Surrogate-model predictions

Task: estimate the estimated r2SCAN result for the 0 state of Ti_Zn–V_Zn pair in ZnTe (F-43m) (zinc-blende).
Answer: long-range migration barrier 1.4 eV

Task: estimate the ML-r2SCAN result for the +1 state of diffusing Na interstitials in LiTaO3 (rhombohedral).
Answer: activation energy for migration 1.32 eV

Task: estimate the estimated r2SCAN result for Au_i^-1 in LaAlO3 (R-3c) (rhombohedral).
Answer: hopping barrier for long-range diffusion 1.13 eV

Task: estimate the ML-estimated r2SCAN result for Cd_B with a neighbouring V_B, q = +2 in zinc-blende BAs.
Answer: migration barrier 3.49 eV

Q: What does surrogate r2SCAN give for migration of interstitial Br in GaSb (F-43m) (zinc-blende, charge +1)?
A: The diffusion barrier is 1.07 eV.

Q: What does ML-estimated HSE06 give for interstitial Co atoms in charge state +1 in YF3 (Pnma) (orthorhombic)?
A: The rate-limiting migration barrier is 1.27 eV.

Task: estimate the ML-predicted HSE06 result for migration of interstitial cobalt in TiO2 (P42/mnm) (rutile, charge +2).
Answer: migration barrier 0.74 eV

Task: estimate the estimated HSE06 result for C_i [+4] in Al2O3 (C2/m) (θ-phase).
Answer: rate-limiting migration barrier 1.71 eV

Task: estimate the surrogate HSE06 result for the interstitial Be atom in charge state +2 in ZrSiO4 (zircon-type).
Answer: hopping barrier for long-range diffusion 0.55 eV

Task: estimate the surrogate r2SCAN result for the +2 state of Mn on interstitial sites in YOF (R-3m) (rhombohedral).
Answer: migration barrier 2.01 eV

Task: estimate the surrogate r2SCAN result for Bi migration by the interstitial mechanism in ZrO2 (P42/nmc) (tetragonal, charge +1).
Answer: energy barrier for diffusion (excluding formation) 1.37 eV

Q: What does surrogate r2SCAN give for the 0 state of Co atom at an interstitial site in germanium?
A: The migration enthalpy is 0.12 eV.